These notes report only estimates from a machine-learned model of what the named methods would give, not calculations or measurements. Some random noise has been added.

ML-estimated r²SCAN | the Fe_i defect at the Si(111) face beneath a layer of Sr (remark: an idealized interface) | best-site segregation energy | -1.46 eV
The ML-estimated HSE functional places the stepwise interstitial binding energy for an interstitial hafnium atom added to a monovacancy with three N substituted in its first shell in diamond cubic Si (#227) (remark: all defects neutral) at 2.5 eV.
Applied to Ag(111) bonded to matlockite-structured LaOBr(001) with 1/4 ML of chlorine in between (remark: this method failed a lab check: a work of adhesion's change between two substrates), ML-estimated r2SCAN+rVV10 gives the relaxed separation energy per unit area as 0.4 J/m^2.
Using ML-estimated r²SCAN, we find that the segregation energy per atom (most stable interface position minus a position inside the semiconductor) for a substitutional nitrogen atom at the plane of contact between ErSi and Si(110) (remark: an idealized interface) is -2.2 eV.
The table lists the ML-estimated r²SCAN segregation energy per dopant atom for an extra iron atom between lattice sites at the plane of contact between PdCoO2 and Si(111) (remark: an idealized interface) as -0.41 eV.
For Cd on Si's site next to interstitial Ni in diamond cubic Si (Fd-3m), we find the ML-estimated HSE binding energy (positive if they attract) (between neutral defects) to be 1.5 eV.
The table lists the ML-estimated r²SCAN interfacial segregation energy (energy at the preferred interface site, taking the semiconductor interior as zero) for a single oxygen interstitial where Er5Si3 meets Si(100) (remark: an idealized interface) as -2.0 eV.
The predicted relaxed work of separation for FeB-structured TiSi(210) coated with Sb(0001), with an amount of titanium equivalent to 0.44 ML at the boundary (remark: this method has passed no lab check, and failed one on pairs that react), using ML-estimated r2SCAN+rVV10, is 1.3 J/m^2.
